Neural-network predictions for possibly hypothetical materials (not simulated directly)

Pm-3m Sr3SnO(100) on F-43m ScPdSb(110) / ML-r2SCAN+rVV10 with HSE06 band edges (remark: this method failed a lab check) / n-type barrier height 0.5 eV
film of P63/mmc Pt2Si3(0001) on P-3m1 HfSe2(0001) / ML-r2SCAN+rVV10 with HSE06 band edges (remark: this method failed a lab check) / n-type barrier height 0.2 eV
P42/mnm MoO2(100) on Pmn21 AgCd2GaS4(110) / ML-r2SCAN+rVV10 with HSE06 band edges (remark: this method failed a lab check) / n-type barrier height 1.2 eV
Pm-3m Ni3Si(110) on Fm-3m Li3Sb(111) / ML-r2SCAN+rVV10 with HSE06 band edges (remark: this method failed a lab check) / n-type barrier height 0.6 eV
Pm-3m NiAl(110) on P-3m1 CaMg2N2(0001) / ML-r2SCAN+rVV10 with HSE06 band edges (remark: this method failed a lab check) / n-type barrier height 2.4 eV
film of Fm-3m TbTe(100) on Ibam SiS2(100) / ML-r2SCAN+rVV10 with HSE06 band edges (remark: this method failed a lab check; 4f levels left out) / n-type barrier height 0.4 eV
film of Pbcn Mo2C(101) on P-3m1 MgCl2(0001) / ML-r2SCAN+rVV10 with HSE06 band edges (remark: this method failed a lab check) / n-type barrier height 1.1 eV
Pnma FeB(110) on P63mc PbI2(0001) [4H polytype] / ML-r2SCAN+rVV10 with HSE06 band edges (remark: this method failed a lab check) / n-type barrier height -0.1 eV
Cmcm NiB(010) on Fm-3m CdO(100), fit 2 / ML-r2SCAN+rVV10 with HSE06 band edges (remark: this method failed a lab check) / n-type barrier height -0.8 eV
Im-3m Nb(100) on I41/a BaAu2O4(112) / ML-r2SCAN+rVV10 with HSE06 band edges (remark: this method failed a lab check) / n-type barrier height 1.1 eV
film of Im-3m Ta(110) on I41/a BaWO4(001) / ML-r2SCAN+rVV10 with HSE06 band edges (remark: this method failed a lab check) / n-type barrier height 1.3 eV
film of P63/mmc Ti2AlC(0001) on C2/m Zn2V2O7(111) / ML-r2SCAN+rVV10 with HSE06 band edges (remark: this method failed a lab check) / n-type barrier height 0.3 eV
P42/mnm IrO2(100) on R-3m Bi2Te2Se(0001) / ML-r2SCAN+rVV10 with HSE06 band edges (remark: this method failed a lab check) / n-type barrier height -0.3 eV
Fm-3m Au(111) on I-42d CuAlS2(103) / ML-r2SCAN+rVV10 with HSE06 band edges (remark: this method failed a lab check) / n-type barrier height 2.1 eV
Pm-3m HoRh(100) on P3121 Se(10-10) / ML-r2SCAN+rVV10 with HSE06 band edges (remark: this method failed a lab check; 4f levels left out) / n-type barrier height 1.0 eV
film of Fm-3m ScSe(100) on Pnma YScO3(100) / ML-r2SCAN+rVV10 with HSE06 band edges (remark: this method failed a lab check) / n-type barrier height 1.8 eV